Machine-learning estimates, not calculations

α-quartz GeO2, Br_O-Cl_O / ML-predicted HSE06 / binding energy (positive if they attract) (Br_O(0) + Cl_O(0) → Br_O–Cl_O(0)): 0.49 eV
MgO, C_Mg-Na_Mg / estimated HSE06 / binding energy (positive if they attract) (C_Mg(0) + Na_Mg(-1) → C_Mg–Na_Mg(-1)): 0.42 eV
anatase (TiO2), Cl-on-O substitution adjacent to a vanadium interstitial defect / ML-predicted HSE06 / binding energy (positive if they attract) (Cl_O(+3) + vanadium_i(+3) → Cl_O–vanadium_i(+6)): -0.75 eV
wurtzite GaN (space group P63mc), P on N's site next to Y on Ga's site / ML-predicted HSE06 / binding energy (positive if they attract) (Fermi level at mid-gap): -0.44 eV
ZnSe, Ca_Zn-Be_i / estimated HSE06 / binding energy (positive if they attract) (Ca_Zn(0) + Be_i(+2) → Ca_Zn–Be_i(+2)): 0.24 eV
cuprite (Cu2O), Si_Cu-Cr_i / estimated HSE06 / binding energy (positive if they attract) (Si_Cu(0) + Cr_i(+1) → Si_Cu–Cr_i(+1)): 1.28 eV
InGaZnO4 (space group P2/m, No. 10), Hf_In-Sc_Ga, an ordered alloy / ML-estimated HSE06 / binding energy (positive if they attract) (between neutral defects): 0.12 eV
monoclinic HfO2 (space group P2_1/c, No. 14), Ta_Hf-Cu_i / estimated HSE06 / binding energy (positive if they attract) (Ta_Hf(+1) + Cu_i(+1) → Ta_Hf–Cu_i(+2)): -0.05 eV
2H-WS2, C_S-Na_W / ML-estimated HSE06 / binding energy (positive if they attract) (Fermi level at the conduction band's bottom): -0.61 eV
4H-SiC (space group P6_3mc, No. 186), Vac_Si-Cr_i / ML-estimated HSE06 / binding energy (positive if they attract) (v_Si(0) + Cr_i(+1) → v_Si–Cr_i(+1)): 3.81 eV
Ge, Zr_Ge-Cl_i / ML-predicted HSE06 / binding energy (positive if they attract) (between neutral defects): 0.49 eV
wurtzite AlN (space group P63mc), Be on Al's site next to interstitial Co / ML-HSE06 / binding energy (positive if they attract) (Be_Al(-1) + Co_i(+1) → Be_Al–Co_i(0)): 1.25 eV